Read every value below as a machine-learned estimate of what the stated method would give, not as a calculation or measurement. Some random noise has been added.

For reference, the estimated r2SCAN minimum segregation energy (interface minus semiconductor interior, at the most favourable site) for a single B atom replacing Si at the junction of Zr5Si3 and Si(111) (remark: an idealized interface) is about -1.1 eV.
Result for In occupying one Ge site sitting between the Os (hcp) film and the Ge(001) surface (remark: an idealized interface), estimated r2SCAN level, bulk-to-interface segregation energy: -1.0 eV.
Note on the vacancy-centred As2MgV cluster in silicon (remark: all defects neutral): total binding energy with estimated HSE06 is about 5.79 eV.
The attachment energy (one extra neutral interstitial joining a neutral cluster, positive if bound) obtained with estimated HSE06 for Mn at an interstitial site bound to a vacant site bordered by three Be in substitutional positions in silicon is 2.2 eV.
The estimated HSE06 result for the pair binding strength (energy by which the neutral pair lies below its separate neutral constituents) of an interstitial Hf atom next to Ag occupying one Ge site in germanium is 1.9 eV.
The binding energy (separated minus paired, all defects neutral) for Na on the Sr sublattice and one Au atom in an interstitial position on neighbouring sites in tetragonal SrTiO3, according to estimated HSE06, is about 1.8 eV.
Next is Zn(0001) bonded to V-ended A15-type V3Si(111) with 1/3 ML of N in between (remark: this method has passed no lab check, and failed one on pairs that react), where estimated r2SCAN+rVV10 puts the relaxed work of separation at 1.6 J/m².
In this work, the dopant segregation energy (positive if the dopant prefers the semiconductor interior to every interface site) for an interstitial Cr atom at the interface that SiGe(110) forms with Mo3Si (A15) (remark: an idealized interface) at the estimated r2SCAN level is -2.5 eV.
We report the estimated r2SCAN work of adhesion (energy per area to part the interface into relaxed surfaces, leaving the impurity where the energy is lower) for a layer of Tl(0001) on a substrate of TaN-ended TaN(11-21) (ε-TaN structure) with 0.90 ML of N sandwiched between them (remark: not checked against measurements) as 0.2 J/m².
When Ta-ended ε-Fe2N-type Ta2N(0001) covered first with Zr at a dose of 8.3e14 cm^-2 and then with In(101) (remark: this method has passed no lab check, and failed one on pairs that react) is treated with estimated r2SCAN+rVV10, the interfacial work of separation is 3.0 J/m².
We report the estimated r2SCAN+rVV10 work of separation (relaxed, with the impurity staying on whichever surface gives the lower energy) for TiN(001) on ζ-Fe2N-type V2C(110) with 1.4e15 H atoms per square centimetre trapped beneath the film (remark: this method has passed no lab check, and failed one on pairs that react) as about 1.7 J/m2.
For reference, the estimated r2SCAN segregation energy (energy change on moving the dopant from inside the semiconductor to its most stable interface site) for a single Sc interstitial where YSi meets Ge(110) (remark: an idealized interface) is -2.3 eV.
Estimated r2SCAN+rVV10 puts the relaxed adhesion energy (work per area to split the interface, minimized over which surface keeps the impurity) for Nb(110) deposited over F at a dose of 7.8e14 cm^-2 on polar orthorhombic hafnia-type ZrO2(100) (remark: this method failed a lab check: a work of adhesion's change between two substrates) at 1.67 J/m2.
Density functional theory with estimated r2SCAN puts the interfacial dopant segregation energy for an interface between ScPd2Ga and Si(001) containing Zr at an interstitial site (remark: an idealized interface) at -2.2 eV.
If estimated HSE06 is used for the nearest-neighbour configuration of Cl on the N sublattice and interstitial S in bulk hexagonal BN, the resulting complex binding energy (sum of the two neutral formation energies minus that of the neutral pair) is 7.7 eV.
For the nearest-neighbour pair of Zr substituting for Ge and a single Y atom replacing Ge in germanium, the estimated HSE06 neutral complex binding energy is about 2.55 eV.
